ML estimates for materials that may not exist (not first-principles results)

We ran ML-r2SCANh on Zn$_{2}$InGaO$_{5}$ (Cm, no. 8) (remark: without LO-TO splitting) and found that its maximum zone-center phonon frequency (no LO-TO splitting) is 668 cm^-1.
We ran an ML model of a learned potential on amorphous Eu38La26Ta22Ti14 oxide and found that its density is 5.84 g/cm3.
We ran ML-GGA-PBEsol on Mg$_{3}$HfO$_{5}$ (Pmma, no. 51) and found that its ε$_{inf}$ is 3.70.
When the point defect Cl$_{\mathrm{O}}$ in In$_{4}$Sn$_{3}$O$_{12}$ (P1, no. 1) is calculated with ML-HSE06 (remark: further charges may be stable), the (+/0) charge transition level above the VBM is 2.76 eV.
When the (310) surface of MnSc$_{4}$Se$_{7}$ (Cm, no. 8) is calculated with ML-r²SCAN, the surface energy is 0.51 J m⁻².
We ran ML-r2SCAN with HSE06 band edges on the point defect Tb$_{\mathrm{B}}$ in BaZn(BO$_{3}$)F (P-6, no. 174) (remark: further charges may be stable; 4f levels left out) and found that its (0/-) charge transition level above the VBM is 5.26 eV.
We ran ML-r2SCAN+rVV10 on a-Zr–Nb–Se (7 at.% Zr, 6 at.% Nb and 87 at.% Se) (remark: a learned potential made the glass) and found that its elastic modulus is 15.9 GPa.
When the β-Ga$_{0.75}$Al$_{1.25}$O$_{3}$/β-Al$_{1.5}$In$_{0.25}$Ga$_{0.25}$O$_{3}$ heterojunction, pseudomorphic on β-Al$_{0.25}$Ga$_{1.75}$O$_{3}$(010) is calculated with an ML model of a dielectric-dependent hybrid + SOC (remark: this method failed a lab check), the valence band lineup (β-Al$_{1.25}$Ga$_{0.75}$O$_{3}$ measured from β-Al$_{1.5}$In$_{0.25}$Ga$_{0.25}$O$_{3}$) is 0.13 eV.
We ran ML-r²SCAN on the neutral point defect V$_{\mathrm{Ca}}$ in Ca$_{5}$SiIrO$_{9}$ (P1, no. 1) (Ca-rich) and found that its defect formation energy is 5.81 eV.
When TiN(001) on OsB2(210) (ruthenium diboride structure) is calculated with ML-r2SCAN+rVV10 (remark: this method failed a lab check), the work of separation is 2.11 J m⁻².
We ran ML-r2SCAN+rVV10 with HSE06 band edges on a Fm-3m Pt (100) contact to Pnma BiCuS$_{2}$ (001) (remark: this method failed a lab check) and found that its n-type barrier height is 0.18 eV.
When the (100) surface of RbAlO$_{2}$ (P2$_{1}$/c, no. 14) is calculated with ML-r2SCAN+rVV10, the ionization potential is 3.67 eV.
We ran ML-r2SCAN with hybrid band edges on the ML MoS$_{2}$–Ta$_{0.9}$Lu$_{0.1}$O$_{2.4}$ interface (remark: a learned potential made the glass; this method failed a lab check) and found that its ΔE$_{c}$ (Ta$_{0.9}$Lu$_{0.1}$O$_{2.4}$ relative to MoS$_{2}$) is 1.24 eV.
We ran ML-r²SCAN on the (110) surface of MgO and found that its surface energy is 2.15 J m⁻².
We ran ML-GGA-PBEsol on Hf5ZrIn6 (Immm) and found that its estimated bandgap energy is 0.00 eV.
When interstitial Cu in HfS2 (P63/mmc) is calculated with ML-HSE06 (remark: further charges may be stable), the (+/0) charge transition level above the VBM is 1.86 eV.